Estimates from a network trained on simulations for materials that may not exist (not calculations):

1. CaMgY2 (P4/mmm, #123): ML-r2SCAN meta-GGA B0 31.7 GPa
2. S-doped Cu at 500 K: ML-r2SCAN meta-GGA ΔG_seg (bulk → GB) -1.00 eV
3. Mg3TiAt8 (P63mc), Li on Mg's site: an ML model of the study of a defect (r2SCAN+rVV10, against HSE06's band edges) (remark: further charges may be stable) defect formation energy (DFE) with EF at the center of the band gap, under defect-favoring growth conditions -0.15 eV
4. film of hexagonal TaB2(10-11) on rhombohedral RbNdSe2(0001): ML-r2SCAN+rVV10 with HSE06 band edges (remark: this method failed a lab check; 4f levels left out) Ec − EF at the interface 2.44 eV